Estimates, from a fitted model

For each compound: ML-estimated band-gap energy [eV]; ML-estimated Young's modulus [GPa]
Cd3GaAgTe5 1.22 42
Ba1 Cd1 Ge1 Se4 2.55 40
Ag3 Cs1 F5 Sr1 3.35 46
Cs3 Gd1 S8 Sb2 2.25 23
K3 La1 Se3 2.75 31
Fe2GaAs3O12 2.69 100
Eu1 S3 Zn2 2.47 76
HgIn3.6Fe0.4O3H5Br2 2.02 29
K3Y0.99Ho0.01P2O8 7.53 74
Ho1 Sb1 Se3 (Pnma) 0.97 49
K2Dy1.75Eu0.25Ti3O10 3.22 190
Cu2Zn0.68Cd0.32SnS4 1.44 74
S2 Se2 Si1 Sr2 3.23 51
O8 Sb1 Se2 V1 2.64 79
Hg1 K1 P1 0.47 49
As3 Bi1 Co2 O12 2.27 130
Cd1 Cl1 H1 4.27 23
Al2Zn4Hg3Te10 1.42 50
La1 Rb1 Se6 Ta1 Yb1 0.95 47
In6Cu3As2O17 2.66 130
O1 S2 Sc2 2.57 130
VAg2AsSe4 0.88 45
SrGa2Si1.9Ge0.1O8 5.84 100
Li2MnSi0.3Sn2.7S8 1.64 52
Co1 N2 Si1 2.24 310
Al2Se2O7 5.40 90
Li2Pb0.2Sn0.8TeO6 3.51 160
Ca1 Mn2 N2 1.24 180
Ca0.9Sr0.1YSi4N7 4.79 270
Bi0.8Ga1.2Se3 1.36 46
K2 O6 Si1 W1 3.71 90
Ca2 O11 Ta4 3.88 200